Estimates, from a fitted model

For each compound: ML-estimated heat of formation [eV/atom]; ML-estimated coefficient of thermal conductivity [W m⁻¹ K⁻¹]; ML-estimated highest phonon frequency [THz]; ML-estimated volume modulus [GPa]; ML-estimated Young's modulus [GPa]
Sc2Si2Sn2O11 -3.0 6.1 30 160 200
Na2H2SO5 -1.7 1.55 82 32 40
LaIr -0.65 22.4 4.8 100 72
Li6LuZr2BiO10 -2.7 1.36 21 100 150
Ga1.9Sn0.1O3 -2.2 7.3 24 180 210
HoS2 -1.9 2.59 11 90 120
NiGeO3 -1.7 9.7 22 200 250
Rb2LiMgV3O10 -2.5 1.51 29 40 56
LaSbF8 -3.2 1.45 20 34 50
Se0.87Te0.13 -0.01 1.15 7.0 16 32
Sm2WO6 -3.2 2.64 25 140 170
CuAs2 -0.07 12.7 8.0 80 100
XeCl2 -0.16 1.47 13 7.7 11
Na3CoF6 -2.7 2.30 17 47 58
Lu2Te2Se2O13 -1.9 1.78 27 55 77
NaMnSnAuF8 -2.4 1.11 18 52 50
CdSb2 -0.03 2.11 5.5 34 43
BaTaF7 -3.8 1.58 20 43 58
Na6C5O13 -1.9 1.96 47 38 49
BiSeCl -0.67 0.98 6.8 30 32
DyZnAl -0.51 18.8 8.4 74 130
BaI2(H2O)2 -1.4 1.03 76 20 24
AlIO -2.2 4.02 27 29 46
Bi5Ga3O12 -1.6 1.70 23 74 100
cubic Tb2CaO4 (space group Fd-3m) -3.7 2.43 18 120 150
orthorhombic AlVO4 (space group Cmcm) -2.8 6.6 30 110 190
GdPd2 -0.9 16.8 6.1 120 120
SrNi2 -0.09 19.1 7.0 80 80
AlCu2P5O16 -2.3 3.38 39 50 90
Ca0.81Cd0.19O -2.9 5.9 13 120 170
Rb2SnBr0.33I5.67 -1.0 0.389 5.3 11 13
MgNi -0.15 119 8.6 90 100